Estimates, from a fitted model

For each compound: ML-estimated fundamental band gap [eV]; ML-estimated heat of formation [eV/atom]; ML-estimated high-frequency dielectric constant; ML-estimated highest phonon frequency [cm⁻¹]
Sr2C3BrN2: 4.25, -0.9, 3.25, 2500
K₃Ta₂As₀.₉Sb₀.₁Se₁₁: 1.56, -0.78, 6.1, 330
CaCuGaS₃: 2.67, -1.3, 5.7, 370
Dy4Mg9V6S30: 1.33, -1.4, 6.5, 460
Ta2Tl3AgSe12: 1.06, -0.46, 8.5, 290
Ag₂Al₂SeS₃: 3.06, -0.9, 5.2, 450
CaSr₂AlSb₃: 0.79, -1.0, 9.8, 290
Ga0.08In0.92P: 1.46, -0.36, 9.3, 340
Ce3RuO7: 1.37, -3.1, 5.9, 700
SiH3CO5: 5.83, -1.7, 2.27, 3400
Eu₀.₀₄Pb₀.₉₆S: 0.57, -0.57, 17.2, 87
GdAg2.4Cu0.6S3: 1.64, -0.9, 7.9, 310
PdOS: 1.34, -0.54, 8.5, 740
Sr₀.₂Cd₀.₈O: 2.54, -1.7, 4.86, 420
AgBi(BaSe₃)₂: 1.03, -1.0, 10.1, 220
LiB3(ClSe2)2: 2.88, -0.64, 4.19, 1000
ZnSb₂MoS₇: 1.71, -0.49, 8.5, 470
MgAl2B2O7: 8.20, -3.1, 2.74, 1200
Ge0.92Ca0.08Se: 1.26, -0.38, 13.6, 240
NaMg₀.₉₉Co₀.₀₁F₃: 7.71, -3.5, 1.73, 530
In₁.₃₇Ag₀.₆₃Se₂.₀₁: 1.21, -0.52, 7.5, 220
EuScTlS₃: 1.52, -1.9, 7.1, 320
Tl₂GeSe₂.₇₅O₀.₂₅: 1.47, -0.43, 8.0, 460
La0.1Sm0.9N: 1.36, -1.7, 10.4, 490